All results below come from a machine-learned surrogate that estimates what the named method would give; none is a calculation or measurement. Some random noise has been added.

The ML-estimated r2SCAN meta-GGA data give the work of separation (relaxed separated slabs minus the joined interface, per unit area, with the impurity on its preferred side) for the interface between Ir(001) and IrO2(101) containing carbon impurities at 1.2e15 cm⁻² (remark: not checked against measurements) as about 2.4 J/m2.
For the relaxed film-substrate work of separation of the interface between TiN(001) and N-ended Ta2N(-12-11) containing nitrogen at 0.54 monolayer coverage (remark: this method has passed no lab check, and failed one on pairs that react), ML-estimated r2SCAN+rVV10 yields about 0.4 J/m2.
For the relaxed work of separation of an interface holding 8.7 atoms/nm² of carbon between Pb(111) and MgO(110) (remark: this method failed a lab check: a work of adhesion's change between two substrates), ML-estimated r2SCAN+rVV10 yields 1.03 J/m2.
According to ML-estimated r2SCAN+rVV10, the relaxed separation energy per unit area for Sn(100) on 4H-type SiC(11-20) with sulfur impurities at 1.0e15 cm⁻² trapped beneath the film (remark: this method failed its lab check) equals 0.4 J/m2.
The ML-estimated r2SCAN+rVV10 data give the relaxed separation energy per unit area for the Cu(001)/rock salt-type TaN(001) interface with a sheet density of 1.2e15 fluorine atoms per cm² (remark: this method has passed no lab check, and failed one on pairs that react) as 1.03 J/m2.
Based on ML-estimated r2SCAN+rVV10, the relaxed work of separation for the Co(0001)/La2SiO5(100) interface after the addition of 0.50 ML of hydrogen (remark: this method failed a lab check: a work of adhesion's change between two substrates) is estimated at 0.72 J/m2.
For reference, the ML-estimated r2SCAN meta-GGA separation energy per unit area (after relaxation, impurity kept on the side that minimizes the energy) for an interface holding fluorine at an areal density of 9.7 nm^-2 between CuAu(101) and Ni2Si(210) (remark: not checked against measurements) is 0.3 J/m2.
Checked the ML-estimated r2SCAN meta-GGA interfacial work of separation for an interface holding 12.2 atoms/nm² of carbon between Nb(110) and LaScO3(010) (remark: not checked against measurements) and got about 1.9 J/m2.
Going by ML-estimated r2SCAN+rVV10, the relaxed film-substrate work of separation for the Pb(001)/TaSi2(10-11) boundary decorated with sulfur at a dose of 6.3e14 cm^-2 (remark: this method has passed no lab check, and failed one on pairs that react) should be 0.4 J/m2.
We consider baddeleyite-type HfO2(111) covered first with carbon impurities at 1.0e15 cm⁻² and then with Ag(111) (remark: not checked against measurements), for which the ML-estimated r2SCAN meta-GGA separation energy per unit area (after relaxation, impurity kept on the side that minimizes the energy) is 0.3 J/m2.
Question: For the Co(0001)/baddeleyite-type ZrO2(001) interface after the addition of 9.9 atoms of fluorine per square nanometre (remark: not checked against measurements), what is the work of separation (relaxed separated slabs minus the joined interface, per unit area, with the impurity on its preferred side) in ML-estimated r2SCAN meta-GGA? Answer: 1.4 J/m2.
The relaxed separation work (lower of the values for leaving the impurity on the film or on the substrate) that ML-estimated r2SCAN+rVV10 assigns to a layer of In(101) on a substrate of TiSi-ended Ti5Si3(0001) with 7.7 oxygen atoms per square nanometre sandwiched between them (remark: this method has passed no lab check, and failed one on pairs that react) is 0.5 J/m2.
For an interface holding 7.4e14 atoms/cm² of silicon between Ir(111) and Pd2Si(0001) (remark: not checked against measurements), the work of separation (relaxed, with the impurity staying on whichever surface gives the lower energy) expected from ML-estimated r2SCAN meta-GGA is 2.3 J/m2.
